Pd(111) on BaO-terminated cubic perovskite-type BaSnO3(001) | ML-r2SCAN+rVV10 (remark: this method failed a lab check) | interfacial work of separation 0.9 J/m²
Sc2SnCo5Si2 (space group Imm2) | ML-DFT (r2SCAN) | enthalpy of formation -0.5 eV atom⁻¹